{"formula": "R-3m RbErO2(10-14) on P63/mmc MoTe2(0001)", "xc": "ML-r2SCAN+rVV10", "remark": "this method failed a lab check", "interface separation energy [J/m²]": 0.36}
{"formula": "La2O3-SiO2-Al2O3 glass (molar ratio 36.6:50.7:12.7)", "xc": "ML-r2SCAN+rVV10", "remark": "a learned potential made the glass", "density [g/cc]": 4.72}
{"formula": "palladium thiophosphate", "sg": "P-3m1", "case": "nitrogen dopant on a sulfur site", "xc": "ML-r2SCAN+rVV10 with HSE06 band edges", "remark": "further charges may be stable", "(0/-1) acceptor level above the valence band [eV]": 1.18}
{"formula": "Ag", "sg": "Fm-3m", "case": "dilute Ba solute", "xc": "ML-r²SCAN", "heat of solution ΔH_sol from the pure element [eV]": 1.05}
{"formula": "V2O5 (001) (P21/m) on a SrGa4O7 (110) (C2/c) substrate", "xc": "ML-r2SCAN+rVV10", "remark": "this method failed a lab check", "interface separation energy [J/m²]": 0.49}
{"formula": "In2AsP", "sg": "R3m", "case": "magnesium dopant on an indium site", "xc": "ML-HSE", "remark": "further charges may be stable", "(0/-1) acceptor level above the valence band [eV]": 0.03}
{"formula": "La6P2Se3As(100)", "sg": "C2/m", "xc": "ML-r²SCAN", "r²SCAN ΔE_ads(F) [eV]": -2.33}
{"formula": "SnMnO(BO3)", "sg": "P-1", "xc": "ML-r2SCAN+U", "B0 [GPa]": 85}
{"formula": "Ba3SrMg", "sg": "C2/m", "case": "(100) surface", "xc": "ML-r²SCAN", "surface energy σ [J/m²]": 0.34}
{"formula": "NdSb (100) (Fm-3m)/MgAl2O4 (110) (Fd-3m) stack", "xc": "ML-r2SCAN+rVV10 with HSE06 band edges", "remark": "this method failed a lab check; 4f levels left out", "n-type barrier height [eV]": 2.94}
{"formula": "ScPSe4", "sg": "P-1", "xc": "ML-r2SCAN+rVV10", "electron band mass [m0]": 0.95}
{"formula": "MgTe", "sg": "P63/mmc", "case": "F on Te's site", "xc": "an ML model of the study of a defect (r2SCAN+rVV10, against HSE06's band edges)", "remark": "further charges may be stable", "energy of formation of the defect with the Fermi energy at the gap centre, in the growth limit that favours it [eV]": 0.85}
{"formula": "SrMo2P2PtO14", "sg": "P-1", "xc": "ML-r²SCAN", "remark": "without LO-TO splitting", "top zone-centre optical mode [cm^-1]": 1132}
{"formula": "MgZnP2S6", "sg": "C2", "xc": "ML-r²SCAN", "electronic contribution to the dielectric constant from r2SCAN": 5.42}
{"formula": "In0.9375Al0.0625As0.9375Sb0.0625/CdS0.375Se0.375Te0.25 interface, pseudomorphic on GaSb(001)", "xc": "ML-HSE06 with spin–orbit coupling", "remark": "this method failed a lab check", "valence band step from CdS0.375Se0.375Te0.25 to In0.9375Al0.0625As0.9375Sb0.0625 [eV]": 0.62}
{"formula": "As38Sb35Ge27 glass", "xc": "ML-r2SCAN+rVV10", "remark": "a learned potential made the glass", "elastic modulus (E) [GPa]": 39.2}